Estimates, from a fitted model

For each compound: ML-estimated refractive index; ML-estimated modulus of elasticity [GPa]; ML-estimated bulk modulus [GPa]; ML-estimated total thermal conductivity [W/(cm K)]; ML-estimated bandgap [eV]
Fe1.05Mn0.0095Zn0.0005Ge0.96H6O6: 1.70 85 75 0.0224 3.1
AgZrSN: 3.08 115 111 0.0233 2.1
Tl₃IrC₆P₆: 2.55 35.3 28.5 0.0300 2.3
SrCsO₃: 1.70 49.6 45.1 0.0099 4.2
Cu₅Sn₃F₂₂: 1.48 58 29.3 0.0235 4.0
Eu₂MnSnO₆: 2.19 173 161 0.0405 2.0
Cs₆W₂O₈ClF: 1.66 28.8 25.7 0.0065 4.9
P4Ru5O20: 2.79 140 87 0.084 1.1
Cu(PH3)2Br2: 1.91 19.5 15.7 0.0113 3.1
SrZr₂(ON)₂: 2.46 248 168 0.0385 2.6
Bi₂Se₅O₁₃: 2.09 50 34.2 0.0115 3.6
Li₂Mg₃Zn₃SO₁₀: 1.69 119 93 0.0251 5.0
Sr₅V₃O₁₂I: 1.90 82 68 0.0165 3.1
Al0.51Ga0.49N: 2.20 302 207 0.473 4.6
Cu₂CCl₂S₃ (#127): 2.19 33.6 30.9 0.0134 2.9
Al₀.₅₁Ga₀.₄₉P: 2.92 128 88 0.334 2.4
BaAlCl₅: 1.65 23.9 19.3 0.0084 7.4
NiH12SeO10: 1.53 34.4 27.6 0.0157 4.6
Na2Mn2CO7: 2.00 75 66 0.0240 1.9
NbMgH7: 2.18 71 46.1 0.059 3.3
As1.95P0.05Se3Cu0.05: 3.36 31.0 18.9 0.0113 1.7
PbCa(CO₃)₂: 1.86 77 72 0.0142 4.6
trisodium phosphate (Na₃PO₄): 1.50 71 55 0.0247 6.1
N1.7P0.3: 1.67 19.8 11.1 0.064 4.5
potassium calcium fluoride (KCaF₃): 1.38 70 50 0.0444 10.9
CrBiSe₂O: 3.94 81 64 0.0119 0.49
MgPbO₃: 2.23 173 139 0.064 2.6
Sr₆CoC₂N₇: 2.25 71 65 0.0183 1.7
BaHN: 2.14 47.7 36.8 0.0229 2.4
Tb₂Zr₂O₇: 2.05 231 170 0.0195 4.7
Na₄CuSi₂O₇: 1.58 82 69 0.0325 3.2
N₂H₈Cd₁.₈Cu₀.₂S₃O₁₂: 1.61 40.2 30.8 0.0138 3.7